Compound, Symmetry, Method, Result
La8Cr3Te4S, R-3m, ML-r²SCAN, visible light transmittance of a 10 nm film 47.3 %
orthorhombic LaCr2Fe10, Immm, ML-r²SCAN, transport spin polarization Pt 44 %
orthorhombic CaYPtGa, Pmma, ML-r²SCAN, imaginary part of the dielectric constant due to interband transitions at 3 eV 8.2
triclinic C12H15CrN3O5, P-1, ML-r²SCAN+rVV10 shifted to the HSE06 gap, Abbe coefficient 17.8
trigonal KLiPdF6, P312, ML-r²SCAN, conduction-band effective mass along c 16.6 m₀
CaMg3Zn2Ag4, R-3m, ML-r²SCAN, Fermi velocity vF (rms) 9.0 ×10⁵ m/s
tetragonal FeSnP2, I-42d, ML-r²SCAN, B 78 GPa
orthorhombic TaW2B, Cmcm, ML-r²SCAN, imaginary part of the dielectric constant due to interband transitions at 2 eV 25.6